Estimated by a model fitted to DFT

ML-predicted r2SCAN+rVV10 gives NiAs-type rhodium monotelluride (101̄0) grown on cubic gallium phosphide (100) (remark: this method failed a lab check: work of separation) a work of separation of 1.72 J/m².